Machine-learning estimates, not calculations

compound; symmetry; system; theory; remark; result
wurtzite GaN; P63mc; As on N's site next to Ti on Ga's site; ML-HSE06; -; binding energy (positive if they attract) (As_N(0) + Ti_Ga(0) → As_N–Ti_Ga(0)) 0.29 eV
monoclinic HfO2; P21/c; B on Hf's site next to interstitial Na; ML-predicted HSE06; shallow levels aren't counted; charge transition level (-1/-2) below the conduction band minimum 0.61 eV
InGaZnO4; P2/m; N on the O sublattice immediately neighbouring the Fe-on-Zn substitution, an ordered alloy; ML-HSE06; shallow levels aren't counted; transition level above valence band (+5/+4) 0.62 eV
alpha-quartz SiO2; -; Be on Si's site next to interstitial K; estimated HSE06; -; binding energy with the Fermi level at mid-gap 2.84 eV
Cu2O; Pn-3m; migration of interstitial antimony, cuprite, charge +5; estimated HSE06; -; hopping barrier for long-range diffusion 1.65 eV
SiC; F-43m; Ta migration by the interstitial mechanism, 3C, charge +2; ML-predicted HSE06; -; activation energy for migration 1.92 eV
HfSiO4; I41/amd; C on O's site next to Ga on Si's site; surrogate HSE06; shallow levels aren't counted; +1/-1 ionization level above the VBM 3.58 eV
zinc-blende GaAs; F-43m; interstitial Cu atom paired with interstitial Li at nearest-neighbour distance; surrogate HSE06; -; defect-pair binding energy for Cu_i(+1) + Li_i(+1) → Cu_i–Li_i(+2) -0.14 eV
MoS2; P63/mmc; 0 state of interstitial O atoms, bulk 2H; ML-predicted r2SCAN; -; diffusion barrier 1.42 eV
Hf0.5Zr0.5O2 in hafnia's polar orthorhombic form, with Hf and Zr in alternate (001) planes; -; complex of B replacing a Zr atom and a H atom at an interstitial site; surrogate HSE06; -; binding energy (positive if they attract) (Fermi level at the conduction band's bottom) 0.34 eV
Al2O3; C2/m; +2 state of interstitially diffusing Cu, θ-phase; estimated r2SCAN; -; long-range migration barrier 0.32 eV
La2O3; P-3m1; interstitial Ag atoms, q = 0, hexagonal; ML-predicted r2SCAN; -; kinetic barrier to long-range diffusion 0.68 eV
monoclinic ZrO2; P21/c; Be on Zr's site next to interstitial H; ML-predicted HSE06; -; equilibrium binding energy at mid-gap 1.4 eV
wurtzite ZnO; P63mc; Re_Zn-S_O complex; surrogate HSE06; -; binding energy with pair and constituents neutral 0.03 eV
rhombohedral perovskite LaAlO3; -; complex of P replacing an O atom and a Ni interstitial; estimated HSE06; -; Fermi-level-dependent binding energy at the valence band's top -3.89 eV
zircon-type ZrSiO4; -; La in place of one Si atom paired with Ta at a Si site; surrogate HSE06; shallow levels aren't counted; transition level above valence band (-1/-2) 5.78 eV